These calculated values have been blurred a little, so none is exact

1. monoclinic HfO2 [No. 14], F_O–Ti_Hf pair: approximate HSE (+/0) level relative to the valence band maximum 3.64 eV
2. monoclinic ZrO2 [P21/c], N on O's site next to Si on Zr's site: approximate HSE (remark: the host may rearrange around N_O–Si_Zr(+7); N_O–Si_Zr(+7) may not be converged; N_O–Si_Zr(+5) can rearrange into a lower defect; N_O–Si_Zr(+5) may not be converged) (7+/5+) level relative to the valence band maximum 0.67 eV
3. 4H-SiC, Al_Si–V_Si pair: approximate HSE (remark: Al_Si–v_Si(0) can rearrange into a lower defect; Al_Si–v_Si(-1) can rearrange into a lower defect; Al_Si–v_Si can rearrange into a lower defect) (0/−) level relative to the valence band maximum 0.57 eV
4. diamond cubic Si [Fd-3m], Ag on Si's site: approximate HSE (+/0) level relative to the valence band maximum 0.54 eV
5. β-Ga2O3 [No. 12], Sn_Ga–Ti_Ga pair: approximate HSE (2+/+) level relative to the valence band maximum 2.92 eV
6. alpha-Al2O3, La_Al: approximate HSE (+/0) level relative to the valence band maximum 0.42 eV
7. α-quartz SiO2 [No. 154], P_Si–F_i pair: approximate HSE (remark: P_Si–F_i(0) is lower with its parts further apart) (+/0) level relative to the valence band maximum 1.32 eV
8. 2H-MoS2, Cl_S–Ti_Mo pair: approximate HSE (0/−) level relative to the valence band maximum 0.47 eV
9. beta-Si3N4, B_Si–C_N pair: approximate HSE (0/−) level relative to the valence band maximum 1.98 eV
10. C [No. 227], Al_C–C_i pair: approximate HSE (0/−) level relative to the valence band maximum 2.3 eV
11. wurtzite GaN [P63mc], F on N's site next to a vacancy of Ga: approximate HSE (+/0) level relative to the valence band maximum 1.31 eV
12. HfZrO4 [Pc], Al on Zr's site next to a vacancy of O, an ordered alloy: approximate HSE (2+/+) level relative to the valence band maximum 0.49 eV